formula; symmetry; functional; modulus of rigidity (G) [GPa]
monoclinic Sc3Y4S8; C2/m; ML-r2SCAN; 55
rhombohedral Nb2Ni3As; R-3m; ML-r2SCAN; 108
tetragonal NiRh2Pt; P4mm; ML-r2SCAN; 127
tetragonal CaPt2P4; I4/mmm; ML-r2SCAN; 41.0
triclinic Y3CuAg2P2Se7; P-1; ML-r2SCAN; 21.4
orthorhombic SrTa2Te2S2; Pmm2; ML-r²SCAN+rVV10; 36.4
orthorhombic SrPd; Pnma; ML-r2SCAN; 19.6
monoclinic Na2Sr2ScGaP4; P2_1; ML-r2SCAN; 25.3
rhombohedral YUO4; R-3m; ML-r²SCAN+rVV10; 88
triclinic CaLa4ThO8(NO3)2; P-1; ML-r2SCAN; 35.6
trigonal Y2Rh3ZnSi4; P-3m1; ML-r2SCAN; 45.9
Sc3Co6Ni3Ir10; P63/mmc; ML-r2SCAN; 99
tetragonal Cu2In3Rh; P-4m2; ML-PBEsol; 35.5
cubic Ga2Ni6Ge; Fm-3m; ML-r2SCAN; 53
WRu4Al3; I4/mmm; ML-r2SCAN; 132
Pt3Si4; Pnma; ML-r2SCAN; 76